Estimates, from a fitted model

# ML-estimated bulk modulus K [GPa]; ML-estimated ΔH_f [eV/atom]; ML-estimated thermal conductivity [W/(m K)]; ML-estimated polycrystalline shear modulus [GPa]
Sn2Se7P2 [No. 2], 23, -0.27, 1.0, 12.2
TiCo0.48Ni0.52O3 [No. 148], 180, -2.49, 3.8, 77
VGe2 (vanadium digermanide), 130, -0.17, 10, 107
Y2SiNiC3, 140, -0.54, 12, 69
CaP (calcium monophosphide), 58, -1.23, 4.0, 33.6
Ag3Te2Tl, 37, -0.18, 0.24, 10.4
GeF0.2Cl1.8, 15, -1.01, 0.8, 7.9
Cr2HfO8, 60, -2.20, 3.7, 31.4
Sr4Mn3B3CO15, 100, -2.71, 2.3, 43.1
Mn2Os2O7, 170, -1.49, 5.5, 75
Pr2Nd4SiO11, 140, -3.70, 1.5, 58
YAgO2, 120, -2.53, 6.7, 33.6
CsNa2V3Cl9, 23, -1.87, 1.0, 11.9
GeO [Pnnm], 38, -1.40, 5.2, 30.6
WS0.99O1.01, 100, -1.40, 37, 67
Al0.81Ga1.19O3, 210, -2.76, 10, 107
La0.98Ca0.02, 27, -0.02, 10, 13.3
CoAuO3, 130, -0.74, 9, 61
Cu3Ge2S2O13, 59, -1.42, 3.1, 34.0
Tl2Zn(GeO3)2 [No. 166], 55, -1.55, 1.5, 23.1
Mg3Ti3Rh2O12, 160, -2.67, 3.8, 70
Cs2Y2B2TeO10, 100, -2.72, 1.6, 45.6
Ta0.7Nb0.3C0.99, 330, -0.75, 48, 215
Bi0.97As0.03Sb0.15, 36, 0.00, 6.8, 13.8
CaSb6, 37, -0.29, 10, 17.2
LaSO4, 90, -2.80, 4.1, 40.0
ZnHO2, 54, -1.31, 6.0, 23.5
Si2S3, 19, -0.73, 5.6, 13.2
BaNaF3, 55, -3.71, 2.7, 30.8
ZrLi22, 13, 0.01, 48, 4.41
Cr(IO3)2, 41, -0.84, 2.4, 26.0
BAu3SeBr10, 12, -0.29, 0.53, 5.1